compound & space group & system & method & remark & result \\
\hline
β-Ga2O3/β-Al1.25Ga0.75O3 on β-Al0.75Ga1.25O3(−201) & - & - & an ML model of a dielectric-dependent hybrid with spin–orbit coupling & this method failed a lab check & CBM of the second layer relative to the first layer 1.07 eV \\
Ni5(SO3)4Ga2 & P-1 & - & ML-r²SCAN+U & - & modulus of rigidity 47.4 GPa \\
Sr$_8$O$_9$(10$\bar{1}$4) surface & R$\bar{3}$m & - & ML-DFT-r2SCAN & - & surface energy σ 0.71 J/m^2 \\
BeSiAs$_2$ & I$\bar{4}$2d & Al substitutional on Si & ML-DFT-HSE06 & further charges may be stable & (0/-) level relative to the valence band maximum 0.06 eV \\
Ra2CSe2S2 & P21/m & - & ML-DFT-HSE06 & - & optical permittivity ε$_{opt}$ 4.21 \\
cesium tin telluride CsSn$_6$Te$_8$ & P$\bar{3}$ & (0001) surface & ML-DFT-PBEsol & - & electron work function 4.15 eV \\
calcium gallium sulfide CaGa$_2$S$_4$ & Fddd & evaluated at temperature T = 300 K & ML-DFT-r2SCAN & - & isotope-pure lattice thermal conductivity (LTC) 2.51 W/(m K) \\
glassy yttrium-zirconium-boron (80 at.% Y, 6 at.% Zr and 14 at.% B) & - & - & ML-DFT-r2SCAN & a learned potential made the glass & energy of formation ΔE$_f$ 0.05 eV atom⁻¹ \\
LiMg15Zr2Ge2Ru & C2 & - & ML-DFT-r2SCAN & - & intraband plasma frequency 2.68 eV \\
rubidium indium iodide Rb$_2$InI$_3$ & C2/m & - & ML-r²SCAN+rVV10 & - & effective mass of electrons 0.67 m_e \\
Au$_4$Zn$_3$Al$_2$Sc$_2$Y(11$\bar{2}$0) surface & P3m1 & - & ML-DFT-r2SCAN & - & surface energy σ 1.36 J/m^2 \\
Ta$_3$Ag$_2$ intermetallic & C2/m & (10$\bar{1}$) surface & an ML model of the study of adsorption in HSE06+D4 (starting from r²SCAN's structures) & - & H* adsorption energy ΔE$_{ads}$ (hybrid DFT, HSE06+D4) -0.90 eV \\
Y$_5$Sb$_4$Se(110) surface & I4/m & - & ML-r²SCAN+rVV10 & - & electron work function 3.39 eV \\
single-layer phosphorene/Zn (0001) & - & - & ML-r²SCAN+rVV10 & - & unrelaxed separation energy per unit area 0.55 J/m^2 \\
Ibam SiS2(010) on Pm-3m CsPbF3(110) & - & - & ML-r²SCAN+rVV10 & this method failed a lab check & work of separation 0.17 J/m^2 \\
scandium aluminum telluride Sc$_2$AlTe & Cmcm & - & ML-DFT-r2SCAN & - & ΔE$_f$ -0.88 eV atom⁻¹ \\
ZrTe$_3$ (10$\bar{1}$) deposited on BP (110) & - & - & ML-r²SCAN+rVV10 with HSE06 band edges & this method failed a lab check & electron Schottky barrier 1.16 eV \\
K3Al2As3 & P21/m & C on As's site & ML-DFT-HSE06 & further charges may be stable & (0/-) level relative to the valence band maximum 0.48 eV \\
VHfZnLiN$_4$(010) surface & Pc & - & ML-DFT-r2SCAN & - & surface energy σ 1.39 J/m^2 \\
amorphous Ge20Sb10Se70 & - & - & an ML model of a learned potential & - & density (d) 4.27 g/cc \\
ZnNd2O4 & Fd-3m & (111) surface, from the bulk band edges & ML-DFT-HSE06 & 4f levels left out & ionization potential (IP) 4.77 eV \\
WSe2 & R3m & V on W's site & ML-r²SCAN+rVV10 with HSE06 band edges & further charges may be stable & (0/-) level relative to the valence band maximum 0.12 eV \\
Si$_{41.7}$O$_{8.2}$N$_{50.1}$ glass & - & - & ML-r²SCAN with HSE06's shift & a learned potential made the glass; this method failed a lab check & predicted Tauc gap 4.67 eV \\
Ti$_2$FeCu$_7$Pt$_8$ intermetallic & R$\bar{3}$m & - & ML-DFT-r2SCAN & - & resistivity ρ at 300 K 18.7 μΩ cm \\